Compound & Symmetry & Theory & Remark & Result \\
\hline
HfO2 covered by Ga3Rh & - & ML-r2SCAN & a learned potential made the glass & work of separation W_sep without relaxation 0.85 J/m² \\
largely disordered YPt on amorphous HfO2 & - & ML-r2SCAN & a learned potential made the glass; this method failed a lab check & effective workfunction Φ_eff 3.46 eV \\
W3Ge2O13 & P-1 & ML-r2SCAN+U & - & static relative permittivity 24.7 \\
trigonal SnLa2Br2 & P-3m1 & ML-HSEsol & - & estimated band gap 0.48 eV \\